Formula; Symmetry; Theory; Resistivity times mean free path along worst axis [×10⁻¹⁶ Ω m²]
manganese titanium indium carbide (MnTi2InC); P4/mmm; ML-DFT-r2SCAN; 23.7
Sc8Ni2Ge6N7; C2/m; ML-DFT-r2SCAN; 211
Sc2MgV3; P63mc; ML-DFT-r2SCAN; 31.0
Sc4FeCu2Si9Ni7; P4mm; ML-DFT-r2SCAN; 29.1
Pr7InBRh21C7; P1; ML-DFT-r2SCAN; 36.4
LaRhCuIn2; P4/nmm; ML-DFT-r2SCAN; 22.7
AgBiO(AsO4); C2/c; ML-DFT-r2SCAN; 311
MgGa3FeW2 intermetallic; P-3m1; ML-DFT-r2SCAN; 59
Mg2NiPtGa4 intermetallic; Amm2; ML-DFT-r2SCAN; 16.6
Ru5Ga3 intermetallic; Cmmm; ML-DFT-r2SCAN; 17.4
strontium platinum tin arsenide (Sr2Pt4SnAs3); P-4m2; ML-DFT-r2SCAN; 24.5
YNiSiC; P4/nmm; ML-DFT-r2SCAN; 19.2
lanthanum ruthenium telluride (LaRuTe2); P21/m; ML-DFT-r2SCAN; 72
Np2La2In intermetallic; P4/mbm; ML-DFT-r2SCAN; 29.4
barium silver gold germanide (Ba2AgAu4Ge3); P-4m2; ML-DFT-r2SCAN; 36.0
Ac7Rh4Pd; Cm; ML-DFT-r2SCAN; 32.7